Neural-network predictions for real and hypothetical materials (not calculations).

With ML-r²SCAN+rVV10 with HSE06 band edges, we obtain for the interface between Cr(110) and GeO2(100) (rutile type) an n-type Schottky barrier of 0.18 eV. Calculations on rhombohedral LaTlSe2 (R-3m, No. 166) with ML-r²SCAN and r²SCAN+rVV10 yield an ε∞ of 7.14.